Estimated by a model fitted to DFT

With ML-r²SCAN+rVV10, we obtain for Pb(111) on CaCO3(10−14) (calcite structure) (remark: this method failed a lab check: a work of adhesion's change between two substrates) a W_sep of 0.35 J m⁻². Calculations on a film of hexagonal WB₂(0001) on monoclinic Ni₃Sn₄(100) with ML-r²SCAN+rVV10 yield a W_sep of 3.77 J m⁻². With ML-r²SCAN+rVV10, we obtain for I4/mmm VNi3(001) on P6422 TaSi2(10-10) a W_sep of 4.27 J m⁻². Calculations on C2/c Ta2O5(100) on R-3m RbTbS2(10-14) with ML-r²SCAN+rVV10 yield a W_sep of 0.65 J m⁻². Calculations on a film of hexagonal NbB₂(10-11) on orthorhombic LaRh(010) with ML-r²SCAN+rVV10 yield a W_sep of 2.39 J m⁻². With ML-r²SCAN+rVV10, we obtain for a film of orthorhombic ZrGe₂(010) on cubic PtP₂(100) (remark: this method failed a lab check: work of separation) a W_sep of 2.54 J m⁻². With ML-r²SCAN+rVV10, we obtain for Ag(001)/shcherbinaite-structured V₂O₅(001) (remark: this method failed a lab check: a work of adhesion's change between two substrates) a W_sep of 0.85 J m⁻². Calculations on a film of cubic Cu₃NbSe₄(100) on fluorite-type HgF₂(110) with ML-r²SCAN+rVV10 yield a W_sep of 0.7 J m⁻². With ML-r²SCAN+rVV10, we obtain for R-3m Bi4Se3(0001) on P63/mmc Li3P(10-10) (remark: this method failed a lab check: work of separation) a W_sep of 0.41 J m⁻². With ML-r²SCAN+rVV10, we obtain for a film of wurtz-kesterite Ag₂ZnSiS₄(010) on trigonal HfSe₂(0001) a W_sep of 0.29 J m⁻². With ML-r²SCAN+rVV10, we obtain for a film of orthorhombic YGe₃(001) on rhombohedral Ti₈C₅(0001) a W_sep of 3.44 J m⁻². Calculations on a film of β-Mo₂N(001) on tetragonal Hf₂Si(001) with ML-r²SCAN+rVV10 yield a W_sep of 4.45 J m⁻². Calculations on Fd-3m PrPt2(100) on Fm-3m Ca(110) with ML-r²SCAN+rVV10 yield a W_sep of 2.46 J m⁻². Calculations on a film of monoclinic NbTe₂(20-1) on monoclinic TaSb₂(10-1) with ML-r²SCAN+rVV10 yield a W_sep of 0.5 J m⁻². Calculations on a film of cubic PbTiO₃(110) on cubic PtP₂(100) with ML-r²SCAN+rVV10 yield a W_sep of 1.26 J m⁻². With ML-r²SCAN+rVV10, we obtain for P6/mmm SrPd5(11-21) on P4/mmm PdHg(101) a W_sep of 2.32 J m⁻². Calculations on Al(001)/cuprite-structured Cu₂O(111) with ML-r²SCAN+rVV10 (remark: this method failed a lab check: a work of adhesion's change between two substrates) yield a W_sep of 2.33 J m⁻². Calculations on a film of tetragonal W₂B(101) on hexagonal Ta₂AlC(0001) with ML-r²SCAN+rVV10 yield a W_sep of 5.95 J m⁻². With ML-r²SCAN+rVV10, we obtain for a film of fcc Cu(111) on hexagonal LaCu₂(10-11) a W_sep of 2.64 J m⁻². With ML-r²SCAN+rVV10, we obtain for a film of β-TeO₃(0001) on cubic Xe(111) a W_sep of 0.23 J m⁻². Calculations on a film of cubic Cu₃Au(110) on cubic Bi₄Si₃O₁₂(110) with ML-r²SCAN+rVV10 (remark: this method failed a lab check: work of separation) yield a W_sep of 1.01 J m⁻². Calculations on a film of orthorhombic Co₂Si(001) on cubic LaSe(100) with ML-r²SCAN+rVV10 yield a W_sep of 2.26 J m⁻². Calculations on Fm-3m Au(100) on Ia-3 Tm2O3(110) with ML-r²SCAN+rVV10 (remark: this method failed a lab check: work of separation) yield a W_sep of 1.07 J m⁻². Calculations on a film of L12 HfIr₃(111) on hexagonal Ru(0001) with ML-r²SCAN+rVV10 yield a W_sep of 6.1 J m⁻².